| Crystal | Symmetry | Functional | Remark | Result |
|---|---|---|---|---|
| Zr(0001)/ZnO(11−20) interface | - | ML-r2SCAN+rVV10 with HSE06 band edges | - | Schottky barrier to the conduction band -0.20 eV |
| rhombohedral Fe4CaS8 | R-3m | ML-r2SCAN+U | - | mean linear CTE at room temperature 14.6 10⁻⁶/K |
| amorphous La58Zn27Al15 oxide | - | ML-r2SCAN with HSE06's shift | a learned potential made the glass; this method failed a lab check | predicted optical band gap E_g from the Tauc plot 4.56 eV |
| NiMgSb2 | P-3m1 | ML-PBEsol+SOC | - | bulk resistivity at room temperature 17.2 uOhm cm |